Calculated results with some random noise added

* wurtzite GaN, pair made of an As-for-N substitution and a Zn-for-Ga substitution: approximate HSE06 (remark: As_N–Zn_Ga can rearrange into a lower defect) association energy (neutral defects, energy released on pairing) 1.6 eV
* monoclinic HfO2, pair made of a Ba-for-Hf substitution and a Sc-for-Hf substitution: approximate HSE06 (remark: the host may rearrange around Ba_Hf–Sc_Hf(0); the host may rearrange around Ba_Hf(+1); a lower state of Ba_Hf(+1) may be missing) association energy ((Ba(Hf)–Sc(Hf))⁰ formed from Ba(Hf)⁺¹ + Sc(Hf)⁻¹, energy released on pairing) 1.05 eV
* cubic ZnS, pair made of an Al-for-Zn substitution and a S-site vacancy: approximate HSE06 association energy (neutral defects, energy released on pairing) 0.18 eV
* 4H-SiC, pair made of a S-for-C substitution and an interstitial N atom: approximate HSE06 (remark: N_i can rearrange into a lower defect) association energy (neutral defects, energy released on pairing) 0.92 eV